Q: What does ML-DFT (r2SCAN) give for copper antimony disulphide in P-4m2?
A: The binding energy E_pol of a hole polaron is 18.3 meV.

Q: What does ML-DFT (r2SCAN) give for cesium hexafluoroaurate(V) in R-3?
A: The binding energy E_pol of a hole polaron is 240 meV.

Q: What does ML-r2SCAN+rVV10 and r2SCAN give for Ga2SeS5 in P1?
A: The binding energy E_pol of a hole polaron is 56 meV.

Q: What does ML-DFT (r2SCAN) give for Ga4IrCO6 in P21?
A: The binding energy E_pol of a hole polaron is 167 meV.